Estimated by a model fitted to DFT

At the ML-HSE06 level, a single Be atom replacing Ga as a nearest neighbour of B at a site normally held by Ga in ZB GaAs shows a binding energy (positive if they attract) (B_Ga(0) + Be_Ga(-1) → B_Ga–Be_Ga(-1)) of -0.07 eV. According to surrogate HSE06, a complex of Si at a site normally held by Hf and the Na_Hf substitutional defect at nearest-neighbour separation in ferroelectric orthorhombic HfO2 has a fixed-charge binding energy for Na_Hf(-1) + Si_Hf(0) → Na_Hf–Si_Hf(-1) of 1.45 eV. According to ML-predicted HSE06, the Cu_i-Ni_i complex in rutile TiO2 in P42/mnm (remark: shallow levels aren't counted) has a thermodynamic charge transition level (+1/0) from the valence band of 3.2 eV. At the surrogate HSE06 level, a complex of silicon in place of one oxygen atom and a F_i interstitial in cubic In2O3 shows a binding energy in the neutral charge state of 2.28 eV.